Machine-learned estimates follow: all values approximate what the named method would give, and none is a calculation or measurement. Some random noise has been added.

In estimated r2SCAN, the segregation energy per atom (most stable interface position minus a position inside the semiconductor) associated with the Ru/SiGe(110) heterointerface hosting Te on the Si sublattice (remark: an idealized interface) is -2.4 eV.
The estimated r2SCAN data give the best-site segregation energy (interface minus semiconductor interior) for a single S interstitial at the Si(111) face beneath a layer of VIr3 (remark: an idealized interface) as -1.74 eV.
The estimated r2SCAN number for the interfacial dopant segregation energy of the Cu_i defect in the interfacial region of amorphous Ga2O3/Si3Ge(001) (remark: an idealized interface; a learned potential made the glass) is -1.6 eV.
Method: estimated r2SCAN; property: bulk-to-interface segregation energy; structure: Se at a site normally held by Si at an interface site in the amorphous Dy2O3/SiGe(001) stack (remark: an idealized interface; a learned potential made the glass); value: -1.2 eV.
Result for Ni at an interstitial site at an interface site in the Sc5Si3/Ge(001) stack (remark: an idealized interface), estimated r2SCAN level, interface segregation energy (referenced to the dopant inside the semiconductor, negative if the best interface site attracts it): -2.36 eV.
The table lists the estimated r2SCAN segregation energy (dopant energy at the best interface site minus that inside the semiconductor) for the Sn-on-Ge substitution at the interface of Tl on Ge(001) (remark: an idealized interface) as about -0.3 eV.
In this work, the interfacial dopant segregation energy for Al at a site normally held by Si at the interface of ErSb (rock salt) on Si(110) (remark: an idealized interface) at the estimated r2SCAN level is -0.9 eV.
The segregation energy (final minus initial energy as the dopant leaves the semiconductor interior for the best interface site) obtained with estimated r2SCAN for Ga on the Si sublattice at the interface between Zr5Ge3 (Mn5Si3 type) and Si(110) (remark: an idealized interface) is -0.7 eV.
Estimated dopant segregation energy (positive if the dopant prefers the semiconductor interior to every interface site) for interstitial vanadium where Pd5B2 meets Si(111) (remark: an idealized interface) (estimated r2SCAN): -1.57 eV.
The table lists the estimated r2SCAN best-site segregation energy (interface minus semiconductor interior) for the Co_i defect placed at the amorphous La0.6Sc0.4O1.5-on-SiGe(001) interface (remark: an idealized interface; a learned potential made the glass) as -1.1 eV.
Property: bulk-to-interface transfer energy (dopant energy at the best interface site minus that in the semiconductor); system: the LaSe (relaxed from COD 1539378)/Si(111) heterointerface hosting Zn at an interstitial site (remark: an idealized interface); estimated r2SCAN value: -2.2 eV.
The estimated r2SCAN value of the segregation energy per atom (most stable interface position minus a position inside the semiconductor) for one Mg atom in place of a host Si atom at the plane of contact between ErAs and Si(001) (remark: an idealized interface) is about -3.18 eV.
The estimated r2SCAN data give the interface segregation energy (referenced to the dopant inside the semiconductor, negative if the best interface site attracts it) for a substitutional Te atom at the interface that Si(001) forms with amorphous Y0.8Al0.2O1.5 (remark: an idealized interface; a learned potential made the glass) as -0.47 eV.
When a single Au interstitial sitting between the Nb3Ge film and the Si(001) surface (remark: an idealized interface) is treated with estimated r2SCAN, the segregation energy per dopant atom is -3.5 eV.
For the segregation energy (energy change on moving the dopant from inside the semiconductor to its most stable interface site) of an interstitial N atom at the plane of contact between amorphous Hf0.9Si0.1O1.45N0.36 and SiGe(001) (remark: an idealized interface; a learned potential made the glass), estimated r2SCAN yields about -2.1 eV.
If you need the interfacial segregation energy for one Mn atom in an interstitial position located at the Si(001)/Cr3Si (A15) boundary (remark: an idealized interface), estimated r2SCAN gives about -2.4 eV.
